{"formula": "orthorhombic intermetallic NdIrPt2", "sg": "No. 63", "xc": "ML-DFT (r2SCAN)", "resistivity at 300 K [μΩ cm]": 34.2}
{"formula": "orthorhombic Y3Se2S", "sg": "No. 71", "xc": "ML-DFT (PBEsol)", "resistivity at 300 K [μΩ cm]": 31.1}
{"formula": "rhombohedral V3B2N2", "sg": "No. 166", "xc": "ML-DFT (r2SCAN)", "resistivity at 300 K [μΩ cm]": 22.7}
{"formula": "cubic intermetallic CuAgNb2", "sg": "No. 225", "xc": "ML-DFT (r2SCAN)", "resistivity at 300 K [μΩ cm]": 26.5}
{"formula": "hexagonal Sc3PbB5 (scandium lead boride)", "sg": "No. 187", "xc": "ML-DFT (PBEsol)", "resistivity at 300 K [μΩ cm]": 13.7}
{"formula": "trigonal Ho3AlC3 (holmium aluminum carbide)", "sg": "No. 156", "xc": "ML-DFT (r2SCAN)", "resistivity at 300 K [μΩ cm]": 60}
{"formula": "cubic intermetallic LaPdSn", "sg": "No. 198", "xc": "ML-DFT (r2SCAN)", "resistivity at 300 K [μΩ cm]": 122}
{"formula": "orthorhombic BaPd2Si (barium palladium silicide)", "sg": "No. 63", "xc": "ML-DFT (r2SCAN)", "resistivity at 300 K [μΩ cm]": 30.7}
{"formula": "Ba3Nb2Rh6O22", "sg": "P-31m", "xc": "ML-DFT (r2SCAN)", "resistivity at 300 K [μΩ cm]": 180}
{"formula": "tetragonal CeRhMg4Si2 (cerium rhodium magnesium silicide)", "sg": "No. 123", "xc": "ML-DFT (r2SCAN)", "resistivity at 300 K [μΩ cm]": 39.1}
{"formula": "rhombohedral Cu5Sn5C2 (copper tin carbide)", "sg": "No. 166", "xc": "ML-DFT (r2SCAN)", "resistivity at 300 K [μΩ cm]": 15.8}
{"formula": "monoclinic intermetallic Ti4Nb3", "sg": "No. 11", "xc": "ML-DFT (r2SCAN)", "resistivity at 300 K [μΩ cm]": 135}
{"formula": "tetragonal Hf2C (hafnium carbide)", "sg": "No. 141", "xc": "ML-DFT (r2SCAN)", "resistivity at 300 K [μΩ cm]": 29.6}
{"formula": "Sc16Ga9Ag3Pt3Au2", "sg": "P3m1", "xc": "ML-DFT (r2SCAN)", "resistivity at 300 K [μΩ cm]": 91}
{"formula": "orthorhombic Sr5P9 (strontium phosphide)", "sg": "No. 43", "xc": "ML-PBEsol with spin–orbit coupling", "resistivity at 300 K [μΩ cm]": 178}
{"formula": "triclinic Al9Fe10Cu27Si6Ge3", "sg": "No. 1", "xc": "ML-DFT (r2SCAN)", "resistivity at 300 K [μΩ cm]": 45.8}